Output of a DFT surrogate for real and hypothetical materials:

We ran ML-r²SCAN on RbB3S2F18 [#15] and found that its maximum IR mode intensity is 1615 km/mol. We ran ML-r²SCAN on pyrochlore dysprosium pyrogermanate and found that its maximum IR mode intensity is 4442 km/mol. We ran ML-r²SCAN on LiGa3As2Se2 [#115] and found that its maximum IR mode intensity is 589 km/mol. When Li2CdHfF8 [I-4] is calculated with ML-r²SCAN, the maximum IR mode intensity is 1021 km/mol. When Li3Ag3ZnF8 [#146] is calculated with ML-r²SCAN, the maximum IR mode intensity is 879 km/mol. When K2AgSb [Cmcm] is calculated with ML-r²SCAN+rVV10 and r²SCAN, the maximum IR mode intensity is 81 km/mol. We ran ML-r²SCAN on Ca6Mg9Cr5N20 [#186] and found that its maximum IR mode intensity is 8002 km/mol. We ran ML-r²SCAN+rVV10 and r²SCAN on cesium tetrachloroplatinate [#123] and found that its maximum IR mode intensity is 157 km/mol. When MgZn2F6 [#136] is calculated with ML-r²SCAN, the maximum IR mode intensity is 748 km/mol. When Sr3WO5Cl2 [#63] is calculated with ML-r²SCAN, the maximum IR mode intensity is 1284 km/mol. We ran ML-r²SCAN+rVV10 and r²SCAN on ZnAs2 [I4122] and found that its maximum IR mode intensity is 142 km/mol. We ran ML-r²SCAN on CaZrTi2O7 [#5] and found that its maximum IR mode intensity is 2896 km/mol.